A fitted model's guesses for materials that may not exist (not simulated directly):

GeO2–ZnO–WO3 glass (73 mol% GeO2, 16 mol% ZnO, 11 mol% WO3) was studied in ML-r2SCAN with HSE06's shift (remark: a learned potential made the glass; this method failed a lab check), where its predicted optical gap E_opt from Tauc extrapolation equals 4.5 eV. Within ML-HSE06, trigonal PaAs(PO4)2 (space group P-3m1) is found to have a predicted energy band gap of 2.9 eV. HfO2–MgO–Al2O3 glass (50 mol% HfO2, 33.7 mol% MgO, 16.3 mol% Al2O3) was studied in ML-r2SCAN+rVV10 (remark: a learned potential made the glass), where its Young's modulus E equals 145 GPa. Within ML-r2SCAN+rVV10, the (101) surface of Ni2F7 (space group P21/m) (from the bulk band edges) is found to have a valence band maximum below the vacuum level of 10.0 eV. orthorhombic Cs3KRb4Ag4H12 (space group Pmmn) was studied in ML-r²SCAN, where its me* equals 0.7 mₑ. Within ML-r2SCAN+U on a learned potential's paths, Tl_i migration in monoclinic Tl2V6O13 (space group C2/m) (ion charge: 2, path: the easiest) is found to have a migration energy barrier of 0.5 eV. PaHfCuO6 (space group P-31c) was studied in ML-r2SCAN+U, where its effective mass of holes equals 2.4 mₑ. Te84Si13Sb3 glass was studied in an ML model of a learned potential, where its ρ equals 5.3 g/cm^3. The point defect P_i in trigonal CaMnZnP2 (space group P3m1) was studied in ML-HSE06 (remark: further charges may be stable), where its transition level ε(0/-1) measured from the VBM equals 0.6 eV. Within an ML model of the study of adsorption in HSE06+D4 (starting from r2SCAN+rVV10's structures), the (110) surface of USe2O9 (space group P-1) is found to have a ΔE_H* (HSE06+D4) of -0.7 eV. Within ML-HSE06 with spin–orbit coupling, In0.125Al0.875N/In0.0625Al0.9375N, coherently strained to (0001)-oriented GaN (remark: this method failed a lab check) is found to have an electron barrier from In0.125Al0.875N into In0.0625Al0.9375N of 0.4 eV. Within ML-r²SCAN, trigonal K2SeF6 (space group P-3m1) is found to have a predicted energy band gap of 4.4 eV. Within ML-r²SCAN, orthorhombic AgGa (space group Pnma) is found to have a bulk resistivity at room temperature of 12 μΩ·cm. Within ML-r²SCAN, orthorhombic SiSr2O4 (space group Pbam) is found to have a K0 of 121 GPa. Within ML-HSE06 with spin–orbit coupling, In0.75Al0.25Sb/GaSb, coherently strained to (001)-oriented GaSb (remark: this method failed a lab check) is found to have a hole barrier from In0.75Al0.25Sb into GaSb of 0.1 eV. Within ML-r2SCAN with HSE06 band edges, the point defect Ba_i in tetragonal Ba3Ga2O6 (space group I4/mmm) (growth conditions most conducive to defect formation) (remark: further charges may be stable) is found to have a defect formation energy E^f for a mid-gap Fermi level of 3.2 eV. Sr2CuAu4Ge3 (space group P-4m2) was studied in ML-r²SCAN, where its predicted energy band gap equals 0.0 eV. Within ML-r2SCAN with HSE06 band edges, the point defect Y_F in rhombohedral AuOF (space group R-3) (remark: further charges may be stable) is found to have a transition level ε(0/-1) measured from the VBM of 2.8 eV. amorphous SiO2/HfO2 with an oxide layer of Th was studied in ML-r²SCAN (remark: a learned potential made the glass; this method failed a lab check; the HfO2 is largely crystalline), where its Vt shift equals -0.41 V. Within ML-r2SCAN+rVV10, C9H19O4PSi (space group P21) is found to have an effective mass of holes of 12 mₑ. Within ML-HSE06, NH4Ti3O7 (space group P-1) is found to have an ion-clamped dielectric constant of 4.2. Ba2Ga3Si (space group Pmm2) was studied in ML-r2SCAN+rVV10, where its formation energy equals -0.6 eV atom⁻¹. tetragonal Ca3Ga2O8 (space group I-42m) was studied in ML-r2SCAN+U, where its effective mass of holes equals 4 mₑ. Within ML-r²SCAN, C18H12N6 (space group P-1) is found to have a Tr(κL)/3 of the isotopically pure material at 300 K (BTE, r2SCAN functional) of 2.9 W m⁻¹ K⁻¹.